Surrogate-model predictions

beta-Ga2O3 (C2/m), Hf substituting for Ga paired with W substituting for Ga by ML-HSE06 -> association energy for Hf_Ga(+1) + W_Ga(+2) → Hf_Ga–W_Ga(+3) -0.67 eV
α-quartz SiO2 (P3221), niobium on the silicon site next to a missing silicon atom by ML-predicted HSE06 -> charge-conserving binding energy for Nb_Si(+1) + v_Si(-2) → Nb_Si–v_Si(-1) 4.74 eV
monoclinic ZrO2, Si atom at an interstitial site, q = 0 by estimated r2SCAN -> diffusion barrier 2.23 eV
bixbyite In2O3, Ni_int^+4 by ML-predicted r2SCAN -> diffusion barrier 1.74 eV